Neural-network predictions for possibly hypothetical materials (not calculations)

With ML-r2SCAN, we obtain for CsY5Te8 (C2/m) a r2SCAN band gap without spin-orbit coupling of 1.20 eV.